Estimated by a model fitted to DFT

[surrogate DFT-r2SCAN] ZnSe, Cr interstitial migration, q=+1: migration barrier = 0.56 eV
[ML-predicted DFT-HSE06] MgO, Na_Mg-C_i complex (remark: shallow levels aren't counted): (2−/3−) charge transition level below the CBM = 0.71 eV
[surrogate DFT-HSE06] 4H-SiC (space group P63mc), Va_C-Co_i complex: complex binding energy for (Va_C–Co_i)^{-} from Va_C^{-} + Co_i^{0} (positive means attraction) = 3.33 eV
[ML-predicted DFT-HSE06] CdTe, Ta interstitial migration, q=+5: migration barrier = 1.66 eV
[surrogate DFT-HSE06] β-Ga2O3 (space group C2/m), Mn on Ga's site next to interstitial Be: complex binding energy for (Mn_Ga–Be_i)^{+} from Mn_Ga^{-} + Be_i^{2+} (positive means attraction) = 1.1 eV
[ML-predicted DFT-HSE06] bixbyite Sc2O3 (space group Ia-3), Ta interstitial migration, q=+3: migration barrier = 2.25 eV
[surrogate DFT-HSE06] monoclinic HfO2, Na_Hf-Ni_Hf complex: complex binding energy for Fermi level at the host's own trapped hole's level (positive means attraction) = 0.42 eV
[ML-DFT-HSE06] hexagonal GeO2, Se_O-Ni_i complex (remark: shallow levels aren't counted): (2+/+) charge transition level below the CBM = 3.13 eV
[ML-estimated DFT-HSE06] InGaZnO4 (space group P2/m), Ag on In's site next to La on Ga's site, an ordered alloy: complex binding energy for (Ag_In–La_Ga)^{-} from Ag_In^{-} + La_Ga^{0} (positive means attraction) = 0.27 eV
[ML-predicted DFT-HSE06] β-Si3N4 (space group P63/m), Pd interstitial migration, q=+1: migration barrier = 0.28 eV
[surrogate DFT-r2SCAN] Al2O3 (space group C2/m), I migration by the interstitial mechanism, θ-phase, charge -1: migration barrier = 1.07 eV
[ML-estimated DFT-HSE06] ordered Hf0.5Zr0.5O2 (space group Pc), La_Zr-Cr_i complex, alloy in an ordered configuration (remark: shallow levels aren't counted): (3+/2+) charge transition level above the VBM = 1.38 eV